Within ML-r2SCAN, tetragonal MgZr5Au4 [P4/mmm] is found to have an imaginary part of the interband dielectric function at 1.5 eV of 20.
Ca3Nb3MoN7 [Cmcm] was studied in ML-r2SCAN, where its imaginary part of the interband dielectric function at 1.5 eV equals 12.
Within ML-r2SCAN, La2RhSb3 [P6/mmm] is found to have an imaginary part of the interband dielectric function at 1.5 eV of 19.
Within ML-r2SCAN, rhombohedral Cu6SiIn2 [R3] is found to have an imaginary part of the interband dielectric function at 1.5 eV of 33.
Within ML-r2SCAN+rVV10, Ca6HfBi2N [Fm-3m] is found to have an imaginary part of the interband dielectric function at 1.5 eV of 5.3.
rhombohedral Y2Li2Zn15 [R-3m] was studied in ML-r2SCAN, where its imaginary part of the interband dielectric function at 1.5 eV equals 23.
Sc6ZnSi2 [C2/m] was studied in ML-r2SCAN, where its imaginary part of the interband dielectric function at 1.5 eV equals 21.
Within ML-r2SCAN, LaRhN [P-62m] is found to have an imaginary part of the interband dielectric function at 1.5 eV of 16.
trigonal Fe4Mo2Pd2Ru3Rh9 [P3m1] was studied in ML-r2SCAN, where its imaginary part of the interband dielectric function at 1.5 eV equals 55.
rhombohedral Zr3Ti3Sn4Ir6Pt6 [R-3m] was studied in ML-r2SCAN, where its imaginary part of the interband dielectric function at 1.5 eV equals 22.
trigonal MnPaS4 [P-3m1] was studied in ML-r2SCAN+rVV10, where its imaginary part of the interband dielectric function at 1.5 eV equals 4.0.
orthorhombic Ca2Pd8Te [Amm2] was studied in ML-r2SCAN, where its imaginary part of the interband dielectric function at 1.5 eV equals 26.
Within ML-r2SCAN, hexagonal URh3B2 [P6/mmm] is found to have an imaginary part of the interband dielectric function at 1.5 eV of 28.
Within ML-r2SCAN, tetragonal Fe2Ni9Cu [P4/mmm] is found to have an imaginary part of the interband dielectric function at 1.5 eV of 34.
tetragonal CuZn8 [I4/mmm] was studied in ML-r2SCAN, where its imaginary part of the interband dielectric function at 1.5 eV equals 17.
Within ML-r2SCAN, Y6AlPd2Au9 [P21/m] is found to have an imaginary part of the interband dielectric function at 1.5 eV of 18.